Neural-network predictions for known or invented materials (not simulated directly):

Crystal	Space group	Case	Functional	Surface formation energy [J/m2]
barium tin oxide (Ba₂SnO₃)	P-1, triclinic	(1-24) face	ML-r²SCAN	0.42
VRh intermetallic	Cmmm, orthorhombic	(010) face	ML-r²SCAN	2.51
V₅Ru₂ intermetallic	C2/m, monoclinic	(10-1) face	ML-GGA-PBEsol	3.37
Ca5CdPb3	P63/mcm	(10-11) surface	ML-r²SCAN	0.66
NaIrS2	P-3m1	(0001) surface	ML-r2SCAN+rVV10	0.85
Pr₄Cu₃Bi₈ intermetallic	P-4m2, tetragonal	(102) face	ML-r²SCAN	0.71
Nb₆GaSn intermetallic	Pm-3, cubic	(321) face	ML-r²SCAN	2.06
La6Cu5Sn	Immm	(110) surface	ML-r²SCAN	0.86
Ir₂Al₅ intermetallic	P6₃/mmc, hexagonal	(11-20) face	ML-r²SCAN	1.66
Sc₃Ni₈Au intermetallic	R3m, rhombohedral	(0001) face	ML-r²SCAN	1.94
cobalt vanadium sulfide (CoVS₂)	R-3m, rhombohedral	(0001) face	ML-r²SCAN	0.63
Ge₈Te₇S(001) surface	Cc, monoclinic	-	ML-r2SCAN+rVV10	0.31